Surrogate-model predictions for possibly hypothetical materials:

With ML-r2SCAN, we obtain for the Mg-Pd-Al compound MgPd2Al9 [#141] a plasmonic quality factor −ε_1/ε_2 at 633 nm of 0.6.

Calculations on Zr3CuS8 (zirconium copper sulfide) [#12] with ML-r2SCAN yield a plasmonic quality factor −ε_1/ε_2 at 633 nm of 0.0.

Calculations on BaCu2Zn3 [Cmcm] with ML-r2SCAN yield a plasmonic quality factor −ε_1/ε_2 at 633 nm of 0.8.

With ML-r2SCAN, we obtain for the La-Mg-Ir-Au compound La4Mg7IrAu [#25] a plasmonic quality factor −ε_1/ε_2 at 633 nm of 0.5.

Calculations on CaCdIrO4 (calcium cadmium iridium oxide) [#65] with ML-r2SCAN yield a plasmonic quality factor −ε_1/ε_2 at 633 nm of 0.0.

With ML-r2SCAN, we obtain for Sr2Li6Y6Mg19Ru3 [#139] a plasmonic quality factor −ε_1/ε_2 at 633 nm of 0.7.

Calculations on the W-Tb-Co compound W3Tb3Co [#156] with ML-r2SCAN yield a plasmonic quality factor −ε_1/ε_2 at 633 nm of 0.0.

With ML-r2SCAN, we obtain for YOGa [#189] a plasmonic quality factor −ε_1/ε_2 at 633 nm of 0.1.

Calculations on Ni7Sn3 [C2/m] with ML-r2SCAN yield a plasmonic quality factor −ε_1/ε_2 at 633 nm of 0.4.

Calculations on Pd6Zn2Au [P-3m1] with ML-r2SCAN yield a plasmonic quality factor −ε_1/ε_2 at 633 nm of 0.5.

With ML-r2SCAN, we obtain for the Ca-Au-Zn compound CaAu2Zn4 [#136] a plasmonic quality factor −ε_1/ε_2 at 633 nm of 0.5.

Calculations on the Ti-Ir-Ga compound TiIr5Ga2 [#139] with ML-r2SCAN yield a plasmonic quality factor −ε_1/ε_2 at 633 nm of 0.0.